- HgZn3Mg7As14 (space group P21, monoclinic): ML-DD-RSH-CAM with spin-orbit coupling predicted electronic band gap 1.56 eV
- V3CsO6 (space group C2/m, monoclinic): ML-DFT-HSE06 predicted electronic band gap 1.80 eV